Estimates, from a fitted model

For each compound: ML-estimated Debye temperature [K]; ML-estimated bulk modulus [GPa]
BeAu$_{0.8}$Se$_{0.2}$ = 290 130
HfNbV = 208 130
Al$_{0.99}$Co$_{1.01}$ = 631 160
Li0.98S0.02 = 319 13
Ti$_{0.1}$Nb$_{0.9}$ = 262 160
GdSn$_2$As$_4$Ru$_4$Pt$_2$ = 280 160
SrPtP = 259 100
V$_{0.3}$AsRh$_{0.7}$ = 346 150